Estimates for ideal, clean interfaces

| Compound | Functional | Remark | Result |
|---|---|---|---|
| MoP2 (111) [Cmc2_1]/InGaZnO4 (11-20) [R3m] stack | ML-estimated r2SCAN+rVV10 | this method failed a lab check: work of separation | work per unit area to separate the interface into two free surfaces 1.34 J m-2 |
| NiAs (10-11) [P6_3/mmc]/FeP2 (101) [Pnnm] stack | ML-estimated r2SCAN+rVV10 | this method failed a lab check: work of separation | work per unit area to separate the interface into two free surfaces 2.57 J m-2 |
| YPo (100) [Fm-3m]/Ni3C (10-14) [R-3c] stack | ML-estimated r2SCAN+rVV10 | - | work per unit area to separate the interface into two free surfaces 2.54 J m-2 |
| P63/mmc Re(10-11) on C2/m Nb2Se(001) | ML-estimated r2SCAN+rVV10 | - | work per unit area to separate the interface into two free surfaces 2.77 J m-2 |
| VH2 (111) [Fm-3m]/Ru (10-11) [P6_3/mmc] stack | ML-estimated r2SCAN+rVV10 | - | work per unit area to separate the interface into two free surfaces 4.28 J m-2 |
| CsCuO (010) [Cmcm]/K2Te (111) [Fm-3m] stack | ML-estimated r2SCAN+rVV10 | - | work per unit area to separate the interface into two free surfaces 0.39 J m-2 |
| Ni3P (110) [I-4]/InGaSb2 (001) [P-4m2] [zincblende (100)] stack | ML-estimated r2SCAN+rVV10 | this method failed a lab check: work of separation | work per unit area to separate the interface into two free surfaces 1.55 J m-2 |
| Co2Si (001) [Pnma]/SnO2 (101) [P4_2/mnm] stack | ML-estimated r2SCAN+rVV10 | this method failed a lab check: work of separation | work per unit area to separate the interface into two free surfaces 2.29 J m-2 |
| Fddd TiSi2(111) on I4/mmm Ba2ZnN2(110) | ML-estimated r2SCAN+rVV10 | this method failed a lab check: work of separation | work per unit area to separate the interface into two free surfaces 1.31 J m-2 |
| CuInSe2 (110) [I-42d]/LaOF (100) [P4/nmm] stack | ML-estimated r2SCAN+rVV10 | - | work per unit area to separate the interface into two free surfaces 1.11 J m-2 |
| CuAlS2 (110) [I-42d]/InP (110) [F-43m] stack | ML-estimated r2SCAN+rVV10 | - | work per unit area to separate the interface into two free surfaces 0.48 J m-2 |
| LaYO3 (001) [Pnma]/BaZrO3 (110) [Pm-3m] stack | ML-estimated r2SCAN+rVV10 | - | work per unit area to separate the interface into two free surfaces 2.7 J m-2 |
| MgSc2S4 (100) [Fd-3m]/MnTiO3 (01-12) [R-3] stack | ML-estimated r2SCAN+rVV10 | - | work per unit area to separate the interface into two free surfaces 1.13 J m-2 |
| PdTe (10-10) [P6_3/mmc]/TiSi2 (010) [Fddd] stack | ML-estimated r2SCAN+rVV10 | - | work per unit area to separate the interface into two free surfaces 2.05 J m-2 |
| Pm-3m CuAu3(100) on Pnma ZrGe(110) | ML-estimated r2SCAN+rVV10 | - | work per unit area to separate the interface into two free surfaces 2.66 J m-2 |
| NbGe2 (0001) [P6_222]/K2Te (111) [Fm-3m] stack | ML-estimated r2SCAN+rVV10 | this method failed a lab check: work of separation | work per unit area to separate the interface into two free surfaces 0.44 J m-2 |
| Al (111) [Fm-3m]/Pt2Ge (11-21) [P-62m] stack | ML-estimated r2SCAN+rVV10 | - | work per unit area to separate the interface into two free surfaces 3.33 J m-2 |
| P42/mnm MgSb2O6(100) on F-43m ScPdSb(110) | ML-estimated r2SCAN+rVV10 | - | work per unit area to separate the interface into two free surfaces 2.74 J m-2 |
| Sn (110) [I4_1/amd]/Cs2P3 (001) [Fmmm] stack | ML-estimated r2SCAN+rVV10 | this method failed a lab check: work of separation | work per unit area to separate the interface into two free surfaces 0.28 J m-2 |
| V3B4 (110) [Immm]/BN (110) [F-43m] stack | ML-estimated r2SCAN+rVV10 | this method failed a lab check: work of separation | work per unit area to separate the interface into two free surfaces 2.08 J m-2 |
| Ca2Pt3O8 (0001) [R-3m]/HfS2 (0001) [P-3m1] stack | ML-estimated r2SCAN+rVV10 | - | work per unit area to separate the interface into two free surfaces 0.55 J m-2 |
| Ta3AlC2 (0001) [P6_3/mmc]/CoPt (101) [P4/mmm] stack | ML-estimated r2SCAN+rVV10 | - | work per unit area to separate the interface into two free surfaces 5.23 J m-2 |
| TaNi2 (001) [I4/mmm]/Mg (0001) [P6_3/mmc] stack | ML-estimated r2SCAN+rVV10 | - | work per unit area to separate the interface into two free surfaces 3.11 J m-2 |
| La3TaO7 (110) [Cmcm]/RbErO2 (10-14) [R-3m] stack | ML-estimated r2SCAN+rVV10 | - | work per unit area to separate the interface into two free surfaces 1.31 J m-2 |
| Ti2O (10-10) [P-3m1]/CsN3 (112) [I4/mcm] stack | ML-estimated r2SCAN+rVV10 | this method failed a lab check: work of separation | work per unit area to separate the interface into two free surfaces 1.46 J m-2 |
| RuAl (110) [Pm-3m]/Si3N4 (11-20) [P6_3/m] stack | ML-estimated r2SCAN+rVV10 | this method failed a lab check: work of separation | work per unit area to separate the interface into two free surfaces 3.16 J m-2 |
| Ti6O (0001) [P-31c]/PdSi (011) [Pnma] stack | ML-estimated r2SCAN+rVV10 | - | work per unit area to separate the interface into two free surfaces 3.84 J m-2 |
| HoTl (111) [Pm-3m]/TaSi2 (0001) [P6_422] stack | ML-estimated r2SCAN+rVV10 | - | work per unit area to separate the interface into two free surfaces 2.67 J m-2 |
| Pb (001)/Nb2O5 (110) (B-type pentoxide type) interface | ML-estimated r2SCAN+rVV10 | this method failed a lab check: a work of adhesion's change between two substrates | reversible work per unit area to separate the interface into two free surfaces 0.54 J m-2 |
| BAs (110) [F-43m]/BaBiO3 (10-1) [C2/m] stack | ML-estimated r2SCAN+rVV10 | - | work per unit area to separate the interface into two free surfaces 2.1 J m-2 |
| Cmcm YGe(001) on Pmmn Cu3Al(021) | ML-estimated r2SCAN+rVV10 | - | work per unit area to separate the interface into two free surfaces 2.12 J m-2 |
| P-3m1 CaMg2Sb2(0001) on Fm-3m SrF2(111) | ML-estimated r2SCAN+rVV10 | - | work per unit area to separate the interface into two free surfaces 0.6 J m-2 |